Machine-learning estimates, not calculations

Compound & Method & Remark & Work of separation [J/m²] \\
\hline
I4/mmm In(001) on C2/m Ga2O3(100) & ML-estimated r2SCAN+rVV10 & this method failed a lab check: work of separation & 0.5 \\
tetragonal GeO$_2$(100) with a 1T-PdTe$_2$(0001) overlayer & ML-estimated r2SCAN+rVV10 & this method failed a lab check: work of separation & 0.3 \\